Estimates, from a fitted model

Each compound, then its ML-estimated average volume per atom [Å³ per atom]
Au2GdIn0.08Si1.92: 18.35
ErAgS2: 22.2
Fe4Co3BiO12: 10.21
Y2Ni3Ge5: 16.49
LiTlGe: 21.3
NaBiCl4: 27.6
EuAu: 27.5
TbZn13: 15.72
CsRb2RhF6: 18.92
GdSeF: 19.62
V7Al3O22: 13.86
KFeAg2F6: 14.83
K2GaH2OF5: 13.01
La3GdB3: 22.5
Pr2ZnPt2: 22.0
BaZn2P2O7F2: 12.96
H4TeN8I2F4: 15.87
Cs2MgSnTe4: 40.6
TaPdO2: 12.38
Te13As2Ru3: 27.3
BaSbP: 30.9
AgSn2Ni: 19.33
In2Zr5Sb3: 22.3
MnSc7Cl12: 23.0